Estimated by a model fitted to DFT

Task: estimate the estimated r²SCAN+rVV10 result for Pm-3m HoHg(110) on Pnma CaTiO3(010) (remark: this method failed a lab check: work of separation).
Answer: ideal work of separation 2.24 J/m²

Task: estimate the estimated r²SCAN+rVV10 result for Pm-3m LaCd(100) on P6/mmm LaCu2(10-10).
Answer: ideal work of separation 2.63 J/m²

Task: estimate the estimated r²SCAN+rVV10 result for P-3m1 HfTe2(0001) on F-43m BAs(110) (remark: this method failed a lab check: work of separation).
Answer: ideal work of separation 0.33 J/m²

Task: estimate the estimated r²SCAN+rVV10 result for Cs(110)/TbMg(110).
Answer: ideal work of separation 0.33 J/m²

Task: estimate the estimated r²SCAN+rVV10 result for CsAgO(110)/CuBSe2(101).
Answer: ideal work of separation 0.68 J/m²

Q: What does estimated r²SCAN+rVV10 give for HfGe2(010)/LaSn3(100)?
A: The ideal work of separation is 1.85 J/m².

Q: What does estimated r²SCAN+rVV10 give for I4/mmm SrGa4(103) on Pm-3m SrMg(110)?
A: The ideal work of separation is 1.38 J/m².

Task: estimate the estimated r²SCAN+rVV10 result for I4/mcm Hf2Ge(101) on R-3m MgCN2(01-12) (remark: this method failed a lab check: work of separation).
Answer: ideal work of separation 1.07 J/m²

Task: estimate the estimated r²SCAN+rVV10 result for SrNb4O6(001)/As2Se3(010) (remark: this method failed a lab check: work of separation).
Answer: ideal work of separation 0.91 J/m²

Task: estimate the estimated r²SCAN+rVV10 result for TeO2(101)/InSb(100).
Answer: ideal work of separation 0.61 J/m²

Q: What does estimated r²SCAN+rVV10 give for an Os(0001)/TaB(111) (CrB structure) stack (remark: this method has passed no lab check, and failed one on pairs that react)?
A: The ideal work of separation is 5.45 J/m².

Task: estimate the estimated r²SCAN+rVV10 result for R3m Sb2TeSe2(0001) on P-3m1 ZrS2(0001).
Answer: ideal work of separation 0.26 J/m²

Task: estimate the estimated r²SCAN+rVV10 result for Pt2Si(101)/monoclinic MoTe2(001).
Answer: ideal work of separation 0.9 J/m²

Q: What does estimated r²SCAN+rVV10 give for I4/mcm Mo2B(101) on Pnma Ni2Si(101)?
A: The ideal work of separation is 4.71 J/m².

Task: estimate the estimated r²SCAN+rVV10 result for Na(110)/AgBr(100) (remark: this method failed a lab check: work of separation).
Answer: ideal work of separation 1.3 J/m²

Task: estimate the estimated r²SCAN+rVV10 result for Au(100)/Nb3Ge(100).
Answer: ideal work of separation 3.59 J/m²

Q: What does estimated r²SCAN+rVV10 give for LiPd(0001)/Hf3Ge2(100)?
A: The ideal work of separation is 3.68 J/m².

Q: What does estimated r²SCAN+rVV10 give for MgRh2O4(100)/SrO(100)?
A: The ideal work of separation is 1.57 J/m².

Task: estimate the estimated r²SCAN+rVV10 result for ScSi(010)/Fe4N(100).
Answer: ideal work of separation 3.65 J/m²

Task: estimate the estimated r²SCAN+rVV10 result for a W(110)/SrMoO4(112) (scheelite structure) stack (remark: this method failed a lab check: a work of adhesion's change between two substrates).
Answer: ideal work of separation 1.2 J/m²

Task: estimate the estimated r²SCAN+rVV10 result for WO3(001)/MgGeN2(010).
Answer: ideal work of separation 0.94 J/m²

Q: What does estimated r²SCAN+rVV10 give for Ti(0001)/MnIr(112)?
A: The ideal work of separation is 5.1 J/m².

Task: estimate the estimated r²SCAN+rVV10 result for FePt(001)/PdCoO2(0001).
Answer: ideal work of separation 4.75 J/m²

Task: estimate the estimated r²SCAN+rVV10 result for Nb(100)/MoO3(100) (remark: this method failed a lab check: work of separation).
Answer: ideal work of separation 3.49 J/m²